compound	space group	theory	interband contribution to ε_2 at 2 eV
BaYIr2Ge2	No. 164	ML-r²SCAN	13
YGa2FeCo2	No. 31	ML-r²SCAN	20
Ru4Ag3Au	No. 139	ML-r²SCAN	27
YIrAl4	No. 63	ML-r²SCAN	21
PdAuGe2	No. 166	ML-r²SCAN	21
Zr3Ni2IrAl3	No. 189	ML-r²SCAN	26
CaHfIr2	P4/mmm	ML-r²SCAN	12
SrV4Se8	No. 166	ML-r2SCAN+rVV10	5.0
Rh5Ge4	No. 146	ML-r²SCAN	21
Mg3RhIn	No. 12	ML-r²SCAN	19
Ti4Cu8TeRu2S9	No. 187	ML-r²SCAN	16
SmY3InIr4Au3	R-3m	ML-r²SCAN	20
Zr6As2O	No. 12	ML-r²SCAN	21
Ir2Zn3	No. 166	ML-r²SCAN	21
AgMnTeF2	P4/mmm	ML-r²SCAN	0.8
TiCuO2	No. 194	ML-r²SCAN	6.0
CaPt2SnSi	No. 129	ML-r²SCAN	13
TiMnSb	No. 189	ML-r²SCAN	18
LaPd2Zn4	No. 136	ML-r²SCAN	19
PbOsAsF	No. 129	ML-r²SCAN	13
Y3Mg2Ag4	C2/m	ML-r²SCAN	11
Y2Pt6As	No. 129	ML-r²SCAN	24
Co2TiPd4P4	No. 25	ML-r²SCAN	20
Sr6V6Ge8Pd5Au5	No. 200	ML-r²SCAN	18
Y4Pt3Se2	C2/m	ML-r²SCAN	7
Sc5Pd4Ag	No. 123	ML-r²SCAN	5.0
Ag4ScTe5	I4/m	ML-r2SCAN+rVV10	5.6
Mn2ZrAl	Fm-3m	ML-r²SCAN	14
Sc2WMn6	No. 141	ML-r²SCAN	23
Mg2PdNiMo2	Ibam	ML-r²SCAN	27
Y2Al7Si	I4/mmm	ML-r²SCAN	29
Zr3Ti8In3IrPt	No. 115	ML-r²SCAN	22